Estimated by a model fitted to DFT

Task: estimate the ML-predicted r2SCAN+rVV10 result for a film of TiGe2(010) [Fddd] on InTe(111) [Fm-3m].
Answer: separation work 1.15 J/m2

Q: What does ML-predicted r2SCAN+rVV10 give for a film of Pt2B(0001) [P6_3/mmc] on V3Sb(110) [Pm-3n]?
A: The separation work is 5.11 J/m2.

Q: What does ML-predicted r2SCAN+rVV10 give for a film of NiSb(0001) [P6_3/mmc] on RuO2(101) [P4_2/mnm]?
A: The separation work is 2.34 J/m2.

Task: estimate the ML-predicted r2SCAN+rVV10 result for a film of CdS(110) [F-43m] on Y3Al5O12(110) [Ia-3d].
Answer: separation work 1.32 J/m2

Task: estimate the ML-predicted r2SCAN+rVV10 result for a film of TaN(100) [Fm-3m] on Ag2F(01-11) [P-3m1].
Answer: separation work 2.33 J/m2

Q: What does ML-predicted r2SCAN+rVV10 give for a film of TaC(100) [Fm-3m] on ScPt(110) [Pm-3m]?
A: The separation work is 2.7 J/m2.

Task: estimate the ML-predicted r2SCAN+rVV10 result for P-6m2 TaN(10-11) on Pnma Pt3Ge2(001).
Answer: separation work 3.44 J/m2

Q: What does ML-predicted r2SCAN+rVV10 give for a film of ZrRh3(110) [Pm-3m] on Ca2SnO4(101) [Pbam] (remark: this method failed a lab check: work of separation)?
A: The separation work is 2.13 J/m2.

Q: What does ML-predicted r2SCAN+rVV10 give for a film of TaN(10-10) [P-62m] on LaMg3(111) [Fm-3m]?
A: The separation work is 3.33 J/m2.

Q: What does ML-predicted r2SCAN+rVV10 give for a film of IrGe(101) [Pnma] on La2Si2O7(001) [P2_1/c] (remark: this method failed a lab check: work of separation)?
A: The separation work is 0.97 J/m2.

Task: estimate the ML-predicted r2SCAN+rVV10 result for C2/c PrNbO4(22-1) on Fm-3m CaF2(111).
Answer: separation work 1.32 J/m2

Q: What does ML-predicted r2SCAN+rVV10 give for F-43m BAs(111)B on R-3m RbDyO2(0001)?
A: The separation work is 0.57 J/m2.